Estimates for ideal, clean interfaces

compound & theory & remark & W$_{sep}$ [J/m^2] \\
\hline
Li$_{2}$CeP$_{2}$ (0001) (P$\bar{3}$m1)/calcium magnesium nitride (0001) (P$\bar{3}$m1) & surrogate r2SCAN+rVV10 & - & 0.72 \\
Y$_{3}$Ge$_{5}$ (001) (Fdd2)/ditantalum boride (001) (I4/mcm) & surrogate r2SCAN+rVV10 & - & 4.24 \\
I-4 ZnAl2Se4(100) on P-3m1 Cs2PtC2(10-10) & surrogate r2SCAN+rVV10 & - & 0.31 \\
Fd-3m YIr2(100) on Pm-3m YZn(100) & surrogate r2SCAN+rVV10 & - & 3.84 \\
niobium arsenide (001) (I4$_{1}$md)/chromium germanium telluride (0001) (R$\bar{3}$) & surrogate r2SCAN+rVV10 & this method failed a lab check: work of separation & 1.99 \\
titanium diantimonide (101) (I4/mcm)/TmMg (110) (Pm$\bar{3}$m) & surrogate r2SCAN+rVV10 & - & 2.32 \\
Fm-3m KBr(100) on Ia-3 In2O3(100) & surrogate r2SCAN+rVV10 & - & 0.92 \\
neodymium monotelluride (100) (Fm$\bar{3}$m)/niobium arsenide (001) (I4$_{1}$md) & surrogate r2SCAN+rVV10 & - & 2.17 \\
silver (111) (Fm$\bar{3}$m)/bismuth oxyfluoride (001) (P4/nmm) & surrogate r2SCAN+rVV10 & this method failed a lab check: work of separation & 0.59 \\
molybdenum dioxide (001) (P4$_{2}$/mnm)/dinickel silicide (001) (Pnma) & surrogate r2SCAN+rVV10 & - & 2.22 \\
hafnium disilicide (111)/molybdenum (110) interface & surrogate r2SCAN+rVV10 & this method has passed no lab check, and failed one on pairs that react & 4.26 \\
Ti$_{3}$B$_{4}$ (001) (Immm)/Zr$_{3}$AlN (021) (Cmcm) & surrogate r2SCAN+rVV10 & - & 3.18 \\